Estimates, from a fitted model

Columns: ML-estimated phonon thermal conductivity [W/(m K)]; ML-estimated ΔH_f [eV/atom]; ML-estimated characteristic Debye temperature [K]; ML-estimated bulk modulus [GPa]; ML-estimated thermal conductivity [W m⁻¹ K⁻¹]
GeO0.12Se0.88 is 1.41, -0.35, 220, 33.4, 1.06
PrFe4Si12 is 5.8, -0.36, 650, 149, 6.9
CsS4 is 0.85, -0.55, 140, 9.0, 0.91
Eu0.96Fe3.6Co0.4Sb11.94 is 1.54, -0.21, 280, 86, 1.49
Mn0.043Nb0.817CoSb is 4.01, -0.34, 350, 146, 6.4
Al3GeSbTe7 is 0.96, -0.41, 180, 25.2, 0.72
Mn3N is 16.8, -0.31, 480, 149, 12.3
BaKP is 1.23, -0.9, 200, 27.4, 1.22
Sn3AuH3 is 1.79, 0.08, 190, 34.8, 14.6
Yb0.94Fe3.9Cu0.1Sb12.07 is 1.21, -0.19, 280, 89, 1.44
FeCdP6 is 7.3, -0.25, 460, 91, 4.52
MnSb2Te is 1.26, -0.26, 180, 35.5, 5.4
SrMg2As2 (No. 164) is 5.7, -1.1, 350, 48.6, 5.7
Rb6Tl2Sb3 (C2/c) is 0.385, -0.43, 120, 14.8, 0.61
HoSn2Ni2 is 3.74, -0.56, 260, 104, 23.5
Ag0.04Ti2Cu2.96 is 5.2, -0.09, 380, 129, 21.7